Machine-learning estimates, not calculations

We ran surrogate r2SCAN+rVV10 on YCuS2(001) covered by RhSi(110) (remark: this method failed a lab check: work of separation) and found that its work of separation is 0.71 J/m².
When Ti5Si3(10-10) covered by Ta(110) is calculated with surrogate r2SCAN+rVV10, the work of separation is 4.51 J/m².
When RuAl(100) covered by ZrS(001) is calculated with surrogate r2SCAN+rVV10, the work of separation is 3.18 J/m².
When Pnma MoO3(100) on I-4 Cu2ZnSnS4(001) is calculated with surrogate r2SCAN+rVV10, the work of separation is 0.7 J/m².
We ran surrogate r2SCAN+rVV10 on F-43m CdSe(110) on P-1 HfZrO4(001) [baddeleyite (001)] and found that its work of separation is 0.57 J/m².
We ran surrogate r2SCAN+rVV10 on PdGe(011) covered by Sr(10-10) and found that its work of separation is 2.12 J/m².
When R-3c Zr3O(0001) on I4/mcm Nb5Si3(101) is calculated with surrogate r2SCAN+rVV10, the work of separation is 4.08 J/m².
When Rb2Se(111) covered by MnAl(001) is calculated with surrogate r2SCAN+rVV10 (remark: this method failed a lab check: work of separation), the work of separation is 0.27 J/m².
We ran surrogate r2SCAN+rVV10 on Pnma IrSi(010) on P-3m1 CaMg2Sb2(0001) (remark: this method failed a lab check: work of separation) and found that its work of separation is 1.47 J/m².
When SiC(111)A (F-43m) covered by rhombohedral InSe(0001) is calculated with surrogate r2SCAN+rVV10, the work of separation is 0.6 J/m².
When Pm-3n W(111) on R-3m Ba2NF(01-12) is calculated with surrogate r2SCAN+rVV10 (remark: this method failed a lab check: work of separation), the work of separation is 1.35 J/m².
We ran surrogate r2SCAN+rVV10 on Sc2C(0001) covered by AuZn(111) and found that its work of separation is 3.09 J/m².
When Ba2CaWO6(110) covered by Si(100) is calculated with surrogate r2SCAN+rVV10, the work of separation is 1.12 J/m².
We ran surrogate r2SCAN+rVV10 on Zr5Te4(110) covered by Ba3SnO(100) and found that its work of separation is 1.12 J/m².
We ran surrogate r2SCAN+rVV10 on Ru(0001) on PtSi(011) (MnP structure) (remark: this method has passed no lab check, and failed one on pairs that react) and found that its work of separation is 3.82 J/m².
We ran surrogate r2SCAN+rVV10 on Pm-3m Cu3Au(111) on P-3m1 MgO2H2(0001) (remark: this method failed a lab check: work of separation) and found that its work of separation is 0.46 J/m².